Surrogate-model predictions

surrogate r2SCAN+rVV10 predicts that P63/mmc Ti(0001) on Fd-3m LiGa(111) has a work of separation (WoS) of 2.21 J m⁻².